# Surrogate-model predictions for real and hypothetical materials

| Formula | Symmetry | System | Method | Remark | Result |
|---|---|---|---|---|---|
| SrCaTa2O7(0 0 1) surface | C2/m | - | ML-DFT (r2SCAN) | - | ionization potential 5.35 eV |
| Ge3O5 | Cc | - | ML-r2SCAN+U | - | estimated band gap 3.07 eV |
| Nb3Cd gate on amorphous ZrO2 | - | - | ML-DFT (r2SCAN) | a learned potential made the glass; this method failed a lab check | effective work function 3.87 eV |
| SbO(BF4) | P21 | - | ML-r2SCAN+rVV10 | - | formation energy -2.63 eV/atom |
| amorphous As28Se43Te29 | - | - | ML-r2SCAN with HSE06's shift | a learned potential made the glass; this method failed a lab check | estimated Tauc gap 1.03 eV |
| Ca2Cr3O8 | P-1 | - | ML-r2SCAN+U | - | bulk modulus 139 GPa |
| YRu2Ga2 | P4/mbm | - | ML-DFT (r2SCAN) | - | plasma frequency 3.43 eV |
| CaHf2ZrN4(1 1 -2) surface | P21/m | - | ML-DFT (r2SCAN) | - | work function 1.70 eV |
| Mg14NiCoO16 | P4/mmm | - | ML-HSE06, on the structure from r2SCAN+U | - | electronic permittivity 3.17 |
| Rb4BiO5(1 1 0) surface | I4 | - | ML-DFT (r2SCAN) | - | ionization potential 3.41 eV |
| Ibam Ba2ZnAs2 (010) covered by P42/nmc HfO2 (001) | - | - | ML-r2SCAN+rVV10 | this method failed a lab check | work of separation 0.83 J/m² |
| MnFeP4O12 | C2/c | - | ML-r2SCAN+U and HSE06 | - | static dielectric constant 6.19 |
| Er6Co5Si5Cl | P-6m2 | - | ML-DFT (r2SCAN) | 4f levels left out | estimated band gap 0.00 eV |
| CaZnTeO5 | C2/c | - | ML-GW (G₀W₀@r2SCAN) | - | estimated band gap 4.48 eV |
| Rb12MgCd3H5I15 | P-1 | - | ML-r2SCAN+rVV10 | - | formation energy -1.21 eV/atom |
| Sb24Ag6Se70 glass | - | - | ML-DFT (r2SCAN) | a learned potential made the glass | static dielectric constant 22.5 |
| LiMnFeCr2AsO8(0 0 1) surface | C2/m | - | ML-RPBE | - | adsorption energy of O by RPBE 1.74 eV |
| MnZn(2 1 0) surface | P4/mmm | - | ML-DFT (r2SCAN) | - | work function 4.18 eV |
| TiN (001)/CaZrO3 (001) (orthorhombic perovskite structure) stack | - | - | ML-r2SCAN+rVV10 with HSE06 band edges | - | electron barrier 1.17 eV |
| amorphous Si72Y28 oxide | - | - | an ML model of a learned potential | - | density 3.02 g/cm³ |
| TaNb2Mn8Ga | P3m1 | - | ML-DFT (r2SCAN) | - | plasma frequency 1.35 eV |
| Rb2ZnSnS4 | I-42m | Rb and Zn on each other's sites, charge: 0 | ML-DFT (r2SCAN) | - | energy to exchange two nearby atoms 3.18 eV |
| Ba2MgS3 | Pnma | temperature: 300 K | ML-r2SCAN+rVV10 | - | isotopically pure lattice thermal conductivity 2.56 W/(m K) |
| R-3c LaCuO3(10-14) on Fm-3m MgO(100), fit 2 | - | - | ML-r2SCAN+rVV10 with HSE06 band edges | this method failed a lab check | electron barrier 4.97 eV |